Within ML-DFT-r2SCAN, amorphous aluminum lutetium titanium oxide (Al$_{0.73}$Lu$_{0.19}$Ti$_{0.08}$O$_{1.54}$) (remark: a learned potential made the glass) is found to have a static dielectric constant ε$_0$ of 11.

amorphous phosphorus titanium oxide (P$_{0.82}$Ti$_{0.18}$O$_{2.41}$) was studied in ML-DFT-r2SCAN (remark: a learned potential made the glass), where its static dielectric constant ε$_0$ equals 8.

Within ML-DFT-r2SCAN, amorphous tantalum phosphorus zirconium oxide (Ta$_{0.61}$P$_{0.23}$Zr$_{0.16}$O$_{2.42}$) (remark: a learned potential made the glass) is found to have a static dielectric constant ε$_0$ of 14.

Within ML-DFT-r2SCAN, amorphous hafnium tantalum silicon oxide (Hf$_{0.58}$Ta$_{0.32}$Si$_{0.1}$O$_{2.16}$) (remark: a learned potential made the glass) is found to have a static dielectric constant ε$_0$ of 16.

amorphous bismuth germanium indium aluminum oxide (Bi$_{0.53}$Ge$_{0.25}$In$_{0.15}$Al$_{0.07}$O$_{1.625}$) was studied in ML-DFT-r2SCAN (remark: a learned potential made the glass), where its static dielectric constant ε$_0$ equals 19.

Within ML-DFT-r2SCAN, amorphous zirconium yttrium lanthanum oxide (Zr$_{0.61}$Y$_{0.24}$La$_{0.15}$O$_{1.805}$) (remark: a learned potential made the glass) is found to have a static dielectric constant ε$_0$ of 23.

a-SiZrON (34.7 at.% Si, 5.6 at.% Zr, 17.9 at.% O and 41.8 at.% N) was studied in ML-DFT-r2SCAN (remark: a learned potential made the glass), where its static dielectric constant ε$_0$ equals 9.

amorphous Mg63B29Ti8 oxide was studied in ML-DFT-r2SCAN (remark: a learned potential made the glass), where its static dielectric constant ε$_0$ equals 9.

a-AlLaON (32.6 at.% Al, 11.4 at.% La, 35.8 at.% O and 20.1 at.% N) was studied in ML-DFT-r2SCAN (remark: a learned potential made the glass), where its static dielectric constant ε$_0$ equals 14.

Within ML-DFT-r2SCAN, a-S-Te-As (38 at.% Te and 13 at.% As, balance S) (remark: a learned potential made the glass) is found to have a static dielectric constant ε$_0$ of 18.

Within ML-DFT-r2SCAN, a-SiAlCaON (21.9 at.% Si, 14.5 at.% Al, 5 at.% Ca, 34.6 at.% O and 24 at.% N) (remark: a learned potential made the glass) is found to have a static dielectric constant ε$_0$ of 8.

amorphous titanium boron oxide (Ti$_{0.51}$B$_{0.49}$O$_{1.755}$) was studied in ML-DFT-r2SCAN (remark: a learned potential made the glass), where its static dielectric constant ε$_0$ equals 13.